Predictions of a model fitted to DFT

orthorhombic Co$_2$TeO$_6$ in Pnma / ML-DFT (r2SCAN) / electronic contribution to the dielectric constant from r2SCAN: 7.28